Estimated by a model fitted to DFT

At the surrogate r2SCAN level, bismuth migration by the interstitial mechanism in Ga2O3 (C2/m) (β-phase, charge +1) shows a migration energy of 0.82 eV.
According to ML-r2SCAN, the 0 state of Si on interstitial sites in TiO2 (I41/amd) (anatase) has a migration barrier of 1.22 eV.
According to ML-HSE06, As on the N sublattice in the first coordination shell of C substituting for N in 2H-AlN (remark: shallow levels aren't counted) has a 0/-1 charge-state transition energy above the VBM of 2.32 eV.
At the estimated HSE06 level, the V_O defect with Ta substituting for Ge as its nearest neighbour in α-quartz GeO2 shows an energy gain upon Ta_Ge(0) + v_O(0) → Ta_Ge–v_O(0) of 0.34 eV.
According to estimated HSE06, Sc occupying one Zn site next to one N atom in an interstitial position in zinc-blende ZnSe (F-43m) has a binding energy for E_F pinned at the conduction band's bottom of 0.89 eV.
According to ML-predicted HSE06, the 1NN complex of a single Be interstitial with one Sc atom in place of a host Zr atom in monoclinic ZrO2 (remark: shallow levels aren't counted) has a ε(+2/+1) − E_V of 0.17 eV.
At the ML-predicted HSE06 level, a nearest-neighbor pair of interstitial Fe and an Y atom occupying a Ga site in wurtzite GaN (P63mc) shows a binding energy associated with Y_Ga(0) + Fe_i(+1) → Y_Ga–Fe_i(+1) of 0.2 eV.
According to ML-HSE06, a single O atom replacing C directly beside Au occupying one Si site in zinc-blende SiC (remark: shallow levels aren't counted) has a thermodynamic charge transition level (+1/0) from the valence band of 0.56 eV.